Predictions of a model fitted to DFT for materials that may not exist (not simulated directly).

Crystal & Functional & Remark & Estimated Tauc band gap [eV] \\
\hline
amorphous Hf0.56Sr0.44O1.56 & ML-r2SCAN with HSE06's shift & a learned potential made the glass; this method failed a lab check & 5.38 \\